Approximate values from a learned model for materials that may not exist (not calculations):

Within ML-r2SCAN, tetragonal Al3Fe5Mn2 [I4/mmm] is found to have a G of 61 GPa.
Within ML-r2SCAN+rVV10 with HSE06 band edges, F on Se's site in Bi3InSn2Se8 [C2/m] (remark: further charges may be stable) is found to have an E(1+/0) - E_VBM of 0.6 eV.